Machine-learning estimates, not calculations

P6/mmm YB2(10-11) on top of Cmcm NiB(010) by surrogate r2SCAN+rVV10 → work per unit area to separate the interface into two free surfaces 2.8 J m-2
P63/mmc Zr(10-10) on top of R-3m AgScO2(01-12) by surrogate r2SCAN+rVV10 (remark: this method failed a lab check: work of separation) → work per unit area to separate the interface into two free surfaces 3.13 J m-2
P4/mmm TiAl(101) on top of I4/mmm Gd2BiO2(101) by surrogate r2SCAN+rVV10 → work per unit area to separate the interface into two free surfaces 1.76 J m-2
Pmmn Cu3Sn(001) on Pm-3m VRh3(100) by surrogate r2SCAN+rVV10 → work per unit area to separate the interface into two free surfaces 3.62 J m-2